# Estimates from a network trained on simulations for materials that may not exist (not first-principles results)

ML-r2SCAN gives a (101)-oriented Pd5Pt2Sb surface in I4/mmm an electron work function of 4.8 eV.

ML-r2SCAN predicts that La2NiPdSn2 in P-6m2 has an elastic shear modulus of 25 GPa.